Estimated by a model fitted to DFT

orthorhombic CoGe2(110)/tetragonal AgAlS2(101) stack
functional: ML-estimated r²SCAN+rVV10
remark: this method failed a lab check: work of separation
work per unit area to separate the interface into two free surfaces: 1.5 J m⁻²

cubic CdS(110)/tetragonal HgCdTe2(100) [zincblende (110)] stack
functional: ML-estimated r²SCAN+rVV10
work per unit area to separate the interface into two free surfaces: 0.3 J m⁻²

orthorhombic Ir3Si4(100)/tetragonal PdHg(110) stack
functional: ML-estimated r²SCAN+rVV10
work per unit area to separate the interface into two free surfaces: 2.3 J m⁻²

bcc Ta(111)/hexagonal Ti(10-11) stack
functional: ML-estimated r²SCAN+rVV10
work per unit area to separate the interface into two free surfaces: 4.7 J m⁻²